Rough figures, taken from calculations and perturbed at random.

According to approximate r²SCAN (Ansatz, unrelaxed, spin orbit: False), the E_seg relative to the bulk for Sn in a void of the film (site 2, with 3 Ti and 6 Si as neighbours) at a contact of amorphous Ti0.50Si0.50 on Si, sample 1 equals about 5.5 eV.
The approximate r2SCAN meta-GGA data give the dopant segregation energy (interface minus Si bulk) for O_i at the Si/Si0.75Ge0.25(001) heterointerface (1.66 x 10^14 cm^-2) (remark: the alloy is an ordered stand-in; a nearly equal site gives another shift) as about -0.03 eV.
The conduction band offset Ec(V2MoO8) − Ec(LaCuOSe) obtained with approximate r²SCAN+rVV10 with HSE06 band edges for Cmm2 V2MoO8(100) on P4/nmm LaCuOSe(101) is -1.7 eV.
With exchange and correlation described by approximate r2SCAN meta-GGA, the lowest obtained energy ΔE_min at 3.73 Å defect spacing and charge +2, measured from the closest-pair configuration for a defect pair of a vacancy on the N sublattice and substitutional Be on the Ga site in gallium mononitride is about 1.2 eV.
For a defect pair of a H interstitial and a vacancy on the Se sublattice in 2H-tungsten(IV) selenide (#194), the transition level ε(0/-) measured from the VBM expected from approximate r2SCAN meta-GGA is 1.09 eV.
Approximate r2SCAN meta-GGA predicts the dopant segregation energy (interface minus Si bulk) for Na as an interstitial at the interface of Ge on Si(001) (0.84×10¹⁴ per cm²) to be about -0.32 eV.
The approximate r2SCAN meta-GGA value of the energy of segregation to the interface from within In0.5Ga0.5P for Sb substituting for As or P at the In0.5Ga0.5P/GaAs(001) interface (1.56 x 10^14 cm^-2) is -0.1 eV.
In the approximate r2SCAN meta-GGA description of the oxygen-decorated Σ11(113) boundary in copper (interstitial site no. 1, supercell of 2 base cells), the segregation energy per defect is about -0.8 eV.
When a defect pair of substitutional Mg on the Hf site and substitutional Al on the Hf site in baddeleyite-type hafnium(IV) oxide (remark: the host may rearrange around Al_Hf–Mg_Hf(0)) is treated with approximate HSE06 hybrid DFT, the binding energy Eb for neutral pair from neutral constituents (> 0 is attractive) is about 0.66 eV.
